formula	symmetry	method	bulk modulus K [GPa]
cubic CsRbSiGe	#218	ML-r2SCAN meta-GGA	15.3
monoclinic KGdO2	#15	ML-r2SCAN meta-GGA	83